Learned estimates of DFT results for possibly hypothetical materials (not first-principles results).

We ran ML-r²SCAN+rVV10 shifted to the HSE06 gap on ZnScInTe3 (P-1) and found that its birefringence at 589 nm is 0.45. We ran ML-r²SCAN shifted to the HSE06 gap + spin-orbit coupling on LaBiTeO2 (Immm) and found that its birefringence at 589 nm is 1.14. We ran ML-r²SCAN shifted to the HSE06 gap on monoclinic SrAcGaS₄ (P2₁/m) and found that its birefringence at 589 nm is 0.051. When trigonal K₃Na(SeO₄)₂ (P-3m1) is calculated with ML-r²SCAN+rVV10 shifted to the HSE06 gap, the birefringence at 589 nm is 0.028. We ran ML-r²SCAN+U shifted to the HSE06 gap on trigonal SrMn₂F₆ (P-31m) and found that its birefringence at 589 nm is 0.0088. When monoclinic Ni₃PtO₅ (Pm) is calculated with ML-r²SCAN shifted to the HSE06 gap, the birefringence at 589 nm is 0.147. We ran ML-r²SCAN+rVV10 shifted to the HSE06 gap on rhombohedral KYNp₃Tl₃S₈ (R-3m) and found that its birefringence at 589 nm is 0.40. When monoclinic K₂CuP₃S₉ (P2₁/c) is calculated with ML-r²SCAN+rVV10 shifted to the HSE06 gap, the birefringence at 589 nm is 0.170. When monoclinic SrCa₃ZnCuBr₈F₆ (Cm) is calculated with ML-r²SCAN shifted to the HSE06 gap, the birefringence at 589 nm is 0.72. We ran ML-r²SCAN+rVV10 shifted to the HSE06 gap on B18H16 (P21/c) and found that its birefringence at 589 nm is 0.067. When rhombohedral Ba₃SrDy₃As₅O₂₁ (R-3m) is calculated with ML-r²SCAN shifted to the HSE06 gap, the birefringence at 589 nm is 0.0212. We ran ML-r²SCAN+rVV10 shifted to the HSE06 gap on tetragonal Cs₅AgO₂Se (P4/mmm) and found that its birefringence at 589 nm is 0.092. We ran ML-r²SCAN+U shifted to the HSE06 gap on Tl3Zn2BaF9 (P-3m1) and found that its birefringence at 589 nm is 0.0027. When orthorhombic K₃Ac₂AlSe₆ (Pbcm) is calculated with ML-r²SCAN+rVV10 shifted to the HSE06 gap, the birefringence at 589 nm is 0.072. We ran ML-r²SCAN shifted to the HSE06 gap on trigonal NdLuF₆ (P321) and found that its birefringence at 589 nm is 0.0132. When orthorhombic Ba₈RaC₂O₁₅ (Pnma) is calculated with ML-r²SCAN shifted to the HSE06 gap, the birefringence at 589 nm is 0.026. We ran ML-r²SCAN shifted to the HSE06 gap on monoclinic CsSr₉Ta₄Bi₃N₁₀ (Pc) and found that its birefringence at 589 nm is 0.26. When hexagonal CsKBaMgF₆ (P6₃/mmc) is calculated with ML-r²SCAN shifted to the HSE06 gap, the birefringence at 589 nm is 0.0071. When tetragonal Na₂CuPS₄ (I-4) is calculated with ML-r²SCAN shifted to the HSE06 gap, the birefringence at 589 nm is 0.112. When monoclinic Rb₄AgCuBi₂ (C2/m) is calculated with ML-r²SCAN shifted to the HSE06 gap + spin-orbit coupling, the birefringence at 589 nm is 1.45. When MoSe3SBr (P-1) is calculated with ML-r²SCAN+rVV10 shifted to the HSE06 gap, the birefringence at 589 nm is 0.62. We ran ML-r²SCAN shifted to the HSE06 gap on triclinic H₁₈C₁₁SeIN₃ (P-1) and found that its birefringence at 589 nm is 0.36. We ran ML-r²SCAN+rVV10 shifted to the HSE06 gap on triclinic C₆H₈Cu₂Mo₃N₆O₁₀ (P-1) and found that its birefringence at 589 nm is 0.30. When rhombohedral TiPt₃S₈ (R-3m) is calculated with ML-r²SCAN+rVV10 shifted to the HSE06 gap, the birefringence at 589 nm is 1.03. When monoclinic K₂MgF₄ (C2/m) is calculated with ML-r²SCAN shifted to the HSE06 gap, the birefringence at 589 nm is 0.0038. When SrPbTe2 (P4/mmm) is calculated with ML-r²SCAN shifted to the HSE06 gap + spin-orbit coupling, the birefringence at 589 nm is 0.34. When Tb2MnCo8O16 (P21/c) is calculated with ML-r²SCAN shifted to the HSE06 gap, the birefringence at 589 nm is 0.135. When orthorhombic KEuBi (Pnma) is calculated with ML-r²SCAN+rVV10 shifted to the HSE06 gap, the birefringence at 589 nm is 0.214. We ran ML-r²SCAN+rVV10 shifted to the HSE06 gap on rhombohedral CsAgB₂Cl₈ (R-3) and found that its birefringence at 589 nm is 0.0053. We ran ML-r²SCAN shifted to the HSE06 gap on monoclinic RbSr₂Ni₂N₃ (C2/c) and found that its birefringence at 589 nm is 1.25. We ran ML-r²SCAN shifted to the HSE06 gap on hexagonal Mg₄SnGe (P6₃/mmc) and found that its birefringence at 589 nm is 0.30. We ran ML-r²SCAN shifted to the HSE06 gap on orthorhombic TaO(PO₄) (Pna2₁) and found that its birefringence at 589 nm is 0.042.